These calculated values have been blurred a little, so none is exact.

Approximate r²SCAN+rVV10 with HSE06 band edges puts the valence band offset E$_v$(FeGa$_3$) − E$_v$(SiB$_3$) for the FeGa$_3$(001) (P4$_2$/mnm)/SiB$_3$(100) (Imma) heterointerface at 1.24 eV.
With exchange and correlation described by approximate r²SCAN, the bulk-to-interface segregation energy ΔE$_{seg}$ (Si$_{0.25}$Ge$_{0.75}$ bulk reference) for substitutional Sn on Ge or Si sites at the Ge/Si$_{0.25}$Ge$_{0.75}$(001) interface (1.59×10¹⁴ atoms/cm²) (remark: the alloy is an ordered stand-in) is 0.0 eV.
Note that the approximate HSE06 transition level ε(-/2-) measured down from the CBM for F on S's site next to a vacancy of S in 2H-MoS2 (P63/mmc) (remark: at or just beyond a band edge in HSE06) is 0.32 eV.
The value we adopt for the approximate r²SCAN GB segregation energy E$_{seg}$ per defect of the second variant of the Σ13(320) copper grain boundary with oxygen occupying interstitial position 1 is -1.42 eV.
Method: approximate PBE0; property: transition level ε(+/-) measured from the VBM; structure: Ta$_{\mathrm{Hf}}$–Sr$_{\mathrm{Hf}}$ in HfO$_2$ (Pca2$_1$, no. 29) (remark: the host may rearrange around Sr_Hf–Ta_Hf(+1)); value: 1.20 eV.
Applied to V$_{\mathrm{Si}}$–Zr$_{\mathrm{Si}}$ in α-quartz SiO$_2$ (P3$_2$21, no. 154) (remark: Zr_Si–v_Si can rearrange into a lower defect), approximate PBE0 gives the pairing energy (positive = bound) for (Zr$_{\mathrm{Si}}$–V$_{\mathrm{Si}}$)$^{-}$ from Zr$_{\mathrm{Si}}^{0}$ + V$_{\mathrm{Si}}^{-}$ as about 4.12 eV.
Approximate r²SCAN+rVV10 with HSE06 band edges valence band offset E$_v$(PdSe$_2$) − E$_v$(WS$_2$) for WS2 on PdSe2 (remark: this method failed a lab check: barrier for holes): about -0.2 eV.
When P42/mnm FeF2(101) on P42/mnm MgF2(101) is treated with approximate r²SCAN+rVV10 with HSE06 band edges, the valence band offset E$_v$(FeF$_2$) − E$_v$(MgF$_2$) is about 4.70 eV.
Note on the CaZn$_2$As$_2$(10$\bar{1}$1) (P$\bar{3}$m1)/BaTiO$_3$(100) (P4mm) heterointerface: conduction band offset E$_c$(CaZn$_2$As$_2$) − E$_c$(BaTiO$_3$) with approximate r²SCAN+rVV10 with HSE06 band edges is 1.3 eV.
The value we adopt for the approximate r²SCAN+rVV10 with HSE06 band edges valence band offset E$_v$(HfSSe) − E$_v$(Mo$_{0.5}$W$_{0.5}$S$_2$) of Mo0.5W0.5S2 on HfSSe (remark: this method failed a lab check: barrier for holes) is -0.21 eV.
